ML-r2SCAN+U gives cubic Sb<sub>2</sub>BP<sub>3</sub>O<sub>12</sub> in F-43m a shear modulus of 37.1 GPa.
ML-r2SCAN predicts that trigonal CaSnIrO<sub>6</sub> in P-31c has a hole mass of 4.1 m_e.
ML-r2SCAN+rVV10 gives the ML GaSe/TiN(110) interface a unrelaxed work of separation of 1.57 J/m².
ML-r2SCAN+rVV10 gives orthorhombic Mg<sub>3</sub>SnS<sub>5</sub> in Pnma (remark: without LO-TO splitting) a highest zone-center phonon frequency of 424 cm-1.
ML-r2SCAN+rVV10 gives monoclinic HgCa<sub>2</sub>Se<sub>3</sub> in Cc a mean electron effective mass of 0.28 m_e.
ML-HSE06 gives the (001) surface of BaCaMgP2 in Cmc21 (from the bulk band edges) an ionization energy of 3.11 eV.
ML-r2SCAN gives the orthorhombic Ti<sub>5</sub>Be<sub>3</sub>Si<sub>7</sub> (011) surface in Ima2 a surface energy of 1.77 J/m2.
ML-PBEsol predicts that hexagonal ZrAs<sub>3</sub> in P6<sub>3</sub>/m has a predicted band gap of 0.00 eV.
ML-r2SCANh gives monoclinic Na<sub>3</sub>Bi<sub>3</sub>Se<sub>4</sub>S<sub>2</sub> in C2/m a formation energy of -0.85 eV/atom.
ML-HSE06 predicts that triclinic Ca<sub>3</sub>Co<sub>3</sub>N<sub>5</sub> in P-1 has a predicted band gap of 1.18 eV.
ML-r2SCAN with HSE06 band edges gives a film of Ti<sub>2</sub>Ga on ZnS(001) (remark: this method failed a lab check) an electron barrier of 1.04 eV.
ML-r2SCAN+U+rVV10 gives triclinic C<sub>3</sub>H<sub>11</sub>MnNO<sub>8</sub>P<sub>2</sub> in P-1 a shear modulus of 19.0 GPa.